Surrogate-model predictions

* R-3c LaCuO3(01-12) on Pa-3 PtP2(110): ML-r2SCAN+rVV10 (remark: this method failed a lab check: work of separation) work per unit area to separate the interface into two free surfaces 3.4 J m-2
* AlO<sub>2</sub>H (100) [Pnma] covered by Nb<sub>3</sub>B<sub>2</sub> (111) [P4/mbm]: ML-r2SCAN+rVV10 (remark: this method failed a lab check: work of separation) work per unit area to separate the interface into two free surfaces 1.37 J m-2
* I4/mmm In(110) on P4/mbm V3B2(100): ML-r2SCAN+rVV10 work per unit area to separate the interface into two free surfaces 2.81 J m-2
* cubic scandium trialuminide (110) on rhombohedral barium hexafluorostannate (11-20): ML-r2SCAN+rVV10 (remark: this method failed a lab check: work of separation) work per unit area to separate the interface into two free surfaces 1.25 J m-2
* MgO<sub>2</sub>H<sub>2</sub> (0001) [P-3m1] covered by HfS<sub>2</sub> (0001) [P-3m1]: ML-r2SCAN+rVV10 work per unit area to separate the interface into two free surfaces 0.31 J m-2
* Mo<sub>2</sub>B (001) [I4/mcm] covered by YPt<sub>2</sub> (100) [Fd-3m]: ML-r2SCAN+rVV10 work per unit area to separate the interface into two free surfaces 3.94 J m-2
* Ag<sub>2</sub>BaGeS<sub>4</sub> (110) [I-42m] covered by Mn<sub>2</sub>Au (110) [I4/mmm]: ML-r2SCAN+rVV10 (remark: this method failed a lab check: work of separation) work per unit area to separate the interface into two free surfaces 1.29 J m-2
* ZnSnAs<sub>2</sub> (110) [I-42d] covered by NdGa<sub>2</sub> (10-11) [P6/mmm]: ML-r2SCAN+rVV10 (remark: this method failed a lab check: work of separation) work per unit area to separate the interface into two free surfaces 1.61 J m-2
* ZnSiN<sub>2</sub> (010) [Pna2<sub>1</sub>] covered by PdCu<sub>3</sub> (100) [Pm-3m]: ML-r2SCAN+rVV10 (remark: this method failed a lab check: work of separation) work per unit area to separate the interface into two free surfaces 2.2 J m-2
* KZnF<sub>3</sub> (110) [Pm-3m] covered by Pt<sub>2</sub>Si (112) [I4/mmm]: ML-r2SCAN+rVV10 (remark: this method failed a lab check: work of separation) work per unit area to separate the interface into two free surfaces 0.55 J m-2
* WSi<sub>2</sub> (101) [I4/mmm] covered by TiB (101) [Pnma]: ML-r2SCAN+rVV10 work per unit area to separate the interface into two free surfaces 3.88 J m-2
* Fd-3m ZrMo2(110) on Fd-3m YRh2(100): ML-r2SCAN+rVV10 work per unit area to separate the interface into two free surfaces 4.2 J m-2
* DyH<sub>2</sub> (110) [Fm-3m] covered by Zr (10-11) [P6<sub>3</sub>/mmc]: ML-r2SCAN+rVV10 work per unit area to separate the interface into two free surfaces 2.21 J m-2
* MnGa (001) [P4/mmm] covered by InBi (001) [P4/nmm]: ML-r2SCAN+rVV10 work per unit area to separate the interface into two free surfaces 1.72 J m-2
* Pd (001)/OsB<sub>2</sub> (210) interface: ML-r2SCAN+rVV10 (remark: this method has passed no lab check, and failed one on pairs that react) reversible work per unit area to separate the interface into two free surfaces 3.74 J m-2
* V (110)/W-terminated WC (0001) interface: ML-r2SCAN+rVV10 (remark: this method has passed no lab check, and failed one on pairs that react) reversible work per unit area to separate the interface into two free surfaces 6.08 J m-2
* PdGe (101) [Pnma] covered by TiSb<sub>2</sub> (101) [I4/mcm]: ML-r2SCAN+rVV10 work per unit area to separate the interface into two free surfaces 1.72 J m-2
* P-3m1 Pd3P2S8(0001) on P63mc InN(0001)B: ML-r2SCAN+rVV10 work per unit area to separate the interface into two free surfaces 0.69 J m-2
* La<sub>2</sub>GeI<sub>2</sub> (0001) [R-3m] covered by Hf<sub>5</sub>Al<sub>3</sub>N (0001) [P6<sub>3</sub>/mcm]: ML-r2SCAN+rVV10 (remark: this method failed a lab check: work of separation) work per unit area to separate the interface into two free surfaces 0.97 J m-2
* Pa-3 RuTe2(110) on F-43m ZnS(110): ML-r2SCAN+rVV10 work per unit area to separate the interface into two free surfaces 0.65 J m-2
* Fm-3m Pd(110) on P4/nmm LaCuOSe(101): ML-r2SCAN+rVV10 (remark: this method failed a lab check: work of separation) work per unit area to separate the interface into two free surfaces 1.88 J m-2
* Pm-3m Sc3InN(100) on P42/mnm CoGa3(001): ML-r2SCAN+rVV10 work per unit area to separate the interface into two free surfaces 2.87 J m-2
* RuSb<sub>2</sub> (110) [Pnnm] covered by Ta<sub>2</sub>O<sub>5</sub> (110) [C2/c]: ML-r2SCAN+rVV10 work per unit area to separate the interface into two free surfaces 0.61 J m-2
* NaCl (110) [Fm-3m] covered by OsSi (110) [P2<sub>1</sub>3]: ML-r2SCAN+rVV10 work per unit area to separate the interface into two free surfaces 0.51 J m-2